Estimated by a model fitted to DFT

ML-estimated r2SCAN+rVV10 predicts that a body-centered cubic Ta(110)/orthorhombic YSi(010) stack has a work of separation of 2.5 J/m².
ML-estimated r2SCAN+rVV10 gives Pbcn V2C(010) on Cmcm Al2TiO5(010) (remark: this method failed a lab check: work of separation) a work of separation of 2.1 J/m².
ML-estimated r2SCAN+rVV10 predicts that a cubic Mo3Ge(111)/face-centered cubic Th(100) stack has a work of separation of 3.5 J/m².
ML-estimated r2SCAN+rVV10 predicts that Fm-3m ThSe(100) on I-42d AgAlSe2(110) (remark: this method failed a lab check: work of separation) has a work of separation of 1 J/m².
ML-estimated r2SCAN+rVV10 predicts that P63/mcm Zr5Ge3(10-10) on Fm-3m YSe(100) has a work of separation of 2 J/m².
ML-estimated r2SCAN+rVV10 gives a γ-Mg2GeO4(110)/tetragonal AlInAs2(100) [zincblende (110)] stack a work of separation of 2.3 J/m².
ML-estimated r2SCAN+rVV10 predicts that Fm-3m PrH2(111) on C2/m Ti8Se3(001) has a work of separation of 1.8 J/m².
ML-estimated r2SCAN+rVV10 gives a hexagonal La(0001)/rhombohedral Bi2Te2S(0001) stack (remark: this method failed a lab check: work of separation) a work of separation of 1.8 J/m².
ML-estimated r2SCAN+rVV10 gives a cubic PrH2(111)/4H-CdBr2(0001) stack (remark: this method failed a lab check: work of separation) a work of separation of 0.5 J/m².
ML-estimated r2SCAN+rVV10 predicts that a C49 ZrSi2(001)/B2 PrCd(100) stack has a work of separation of 2.4 J/m².
ML-estimated r2SCAN+rVV10 predicts that Pm-3m YZn(110) on Fm-3m MnSe(100) (remark: this method failed a lab check: work of separation) has a work of separation of 1.6 J/m².
ML-estimated r2SCAN+rVV10 predicts that P21/m Nb2Se3(10-1) on I41md TaP(001) has a work of separation of 2.7 J/m².
ML-estimated r2SCAN+rVV10 gives a bct In(110)/hexagonal MoP(10-11) stack a work of separation of 2.4 J/m².
ML-estimated r2SCAN+rVV10 predicts that a B2 NdCd(111)/body-centered cubic W(111) stack has a work of separation of 3.4 J/m².
ML-estimated r2SCAN+rVV10 predicts that I4/mcm Cr5B3(101) on P4/mmm MnIr(112) has a work of separation of 5.1 J/m².
ML-estimated r2SCAN+rVV10 predicts that the Ta2C(01−12) (anti-CdI2 structure)–Pb(001) interface (remark: this method has passed no lab check, and failed one on pairs that react) has a work of separation of 2.2 J/m².
ML-estimated r2SCAN+rVV10 gives a tetragonal Zr2Si(211)/cubic SrF2(111) stack (remark: this method failed a lab check: work of separation) a work of separation of 0.8 J/m².
ML-estimated r2SCAN+rVV10 gives a body-centered cubic Ra(100)/CrSi2-type NbGe2(10-10) stack a work of separation of 1.9 J/m².
ML-estimated r2SCAN+rVV10 gives a tetragonal W2B(101)/cubic ZrMo2(110) stack a work of separation of 6.4 J/m².
ML-estimated r2SCAN+rVV10 predicts that a tetragonal Cu2ZnGeSe4(001)/monoclinic InGa3N4(010) [wurtzite (11-20)] stack has a work of separation of 1.1 J/m².
ML-estimated r2SCAN+rVV10 gives a tetragonal Mn2Au(001)/orthorhombic Ca2SiO4(100) stack (remark: this method failed a lab check: work of separation) a work of separation of 1 J/m².
ML-estimated r2SCAN+rVV10 gives a rhombohedral RbSmSe2(10-14)/cubic KCl(110) stack a work of separation of 0.4 J/m².
ML-estimated r2SCAN+rVV10 gives a hexagonal Tb(10-10)/WC-type ZrTe(10-11) stack a work of separation of 2.2 J/m².
ML-estimated r2SCAN+rVV10 gives a tetragonal SnO2(101)/hexagonal InN(10-10) stack a work of separation of 1.5 J/m².
ML-estimated r2SCAN+rVV10 predicts that F-43m GaAs(110) on Pnma Ca3SiO(001) has a work of separation of 1.2 J/m².
ML-estimated r2SCAN+rVV10 gives a cubic HfN(100)/hexagonal PbI2(0001) stack (remark: this method failed a lab check: work of separation) a work of separation of 0.6 J/m².
ML-estimated r2SCAN+rVV10 predicts that a rhombohedral AlF3(01-12)/tetragonal Ag2BaGeS4(001) stack has a work of separation of 0.9 J/m².
ML-estimated r2SCAN+rVV10 predicts that a cubic CoSi(110)/orthorhombic Ti3B4(001) stack has a work of separation of 3.6 J/m².
ML-estimated r2SCAN+rVV10 predicts that a tetragonal SrO2(001)/t-HfO2(100) stack has a work of separation of 1.4 J/m².
ML-estimated r2SCAN+rVV10 gives an orthorhombic NiGe(101)/rhombohedral LaAlO3(10-14) stack (remark: this method failed a lab check: work of separation) a work of separation of 1.3 J/m².
ML-estimated r2SCAN+rVV10 predicts that Pnma GdScO3(100) on F-43m AlP(110) has a work of separation of 2 J/m².
ML-estimated r2SCAN+rVV10 gives a body-centered cubic W(110)/NaCl-type LiI(110) stack (remark: this method failed a lab check: work of separation) a work of separation of 0.7 J/m².